Surrogate-model predictions

Crystal; Method; Remark; Work of separation [J m⁻²]
HfN(100) [Fm-3m]/ZnSe2(100) [Pa-3] interface; ML-r²SCAN+rVV10; this method failed a lab check: work of separation; 2.27
Co2B(110) [I4/mcm]/LaPd3(100) [Pm-3m] interface; ML-r²SCAN+rVV10; -; 3.52
WTe2(001) [Pmn21]/Rb2PtCl6(111) [Fm-3m] interface; ML-r²SCAN+rVV10; this method failed a lab check: work of separation; 0.28
P-62m TaN(11-20) on R3m NiS(11-20); ML-r²SCAN+rVV10; -; 0.85